Rough figures, taken from calculations and perturbed at random

1. β-gallium oxide (C2/m), Mg-Hf pair (Mg_Ga–Hf_Ga): approximate HSE06 transition level above valence band (+1/0) 0.58 eV
2. monoclinic hafnium oxide (P2_1/c), Y-W pair (Y_Hf–W_Hf): approximate HSE06 binding energy (positive if they attract) (W_Hf(+1) + Y_Hf(-1) → W_Hf–Y_Hf(0)) 0.75 eV
3. monoclinic ZrO2 (P21/c), N on O's site next to Sr on Zr's site: approximate HSE06 binding energy (positive if they attract) (N_O(-1) + Sr_Zr(-2) → N_O–Sr_Zr(-3)) -0.5 eV
4. zincblende gallium arsenide (F-43m), diffusion of interstitial Ti, 1+ charge state, unpaired electrons: 3: approximate r2SCAN migration barrier (in all three dimensions) 2.13 eV
5. theta-alumina, H-vacancy pair (H_i–V_O): approximate HSE06 (remark: the atom fills the vacancy) binding energy (positive if they attract) (v_O(0) + H_i(+1) → v_O–H_i(+1)) 2.39 eV
6. 3C-silicon carbide (F-43m), diffusion of the P_Si-V_Si complex, 1+ charge state: approximate HSE06 (remark: In r2SCAN the search met a form with two or more host atoms on other elements' sites, 3.4 eV under the path's top; The program warned of excitonic_instability at the lowest form or on the highest hop, so an electronic state may not be the lowest; At the highest saddle the closed shell isn't the lowest electronic state; If the spin changes on the way, to 2 unpaired electrons, the barrier in r2SCAN could be as low as 5.68 eV; If the spin changes on the way, to 2 unpaired electrons, the barrier in HSE06 could be as low as 6.40 eV) migration barrier (in all three dimensions) 6.53 eV
7. HfZrO4 (HZO) (Pc), O-Ta pair (O_i–Ta_Hf), ordered alloy: approximate HSE06 (remark: the host may rearrange around Ta_Hf–O_i(-7); Ta_Hf–O_i(-7) may not be converged; some electrons of Ta_Hf–O_i(-7) may be the host's own; some electrons of Ta_Hf(-4) may be the host's own) binding energy (positive if they attract) (Fermi level at the conduction band's bottom) -0.21 eV
8. beta-Si3N4 (P63/m), vacancy of N next to interstitial H: approximate HSE06 transition level above valence band (-2/-3) 5.76 eV